Rough figures, taken from calculations and perturbed at random

Task: estimate the approximate HSE06 result for C on Al's site next to a vacancy of Al in alpha-Al2O3 in R-3c (remark: C_Al–v_Al(-5) may not be converged; the host may rearrange around C_Al–v_Al(-7); C_Al–v_Al(-7) may not be converged).
Answer: -5/-7 transition level relative to the CBM (downward) 1.14 eV

Task: estimate the approximate HSE06 result for a complex of an extra, interstitial N atom and an extra, interstitial N atom in monoclinic HfO2 in P21/c (remark: N_i can rearrange into a lower defect).
Answer: pair binding energy at total charge -2 1.13 eV

Q: What does approximate HSE06 give for P on Si's site next to a vacancy of Si in 4H-SiC (remark: P_Si–v_Si can rearrange into a lower defect; v_Si can rearrange into a lower defect)?
A: The pair binding energy (P_Si(+1) + v_Si(-1) → P_Si–v_Si(0)) is 0.63 eV.

Q: What does approximate HSE06 give for the Ga_Si substitutional defect in the first coordination shell of Au at a site normally held by Si in silicon?
A: The binding energy (positive if they attract) (Au_Si(+1) + Ga_Si(-1) + h⁺ → Au_Si–Ga_Si(+1)) is 1.56 eV.